ML-r2SCAN+rVV10 gives amorphous Nb86Sr14 oxide (remark: a learned potential made the glass) an energy of formation ΔEf of -2.93 eV per atom.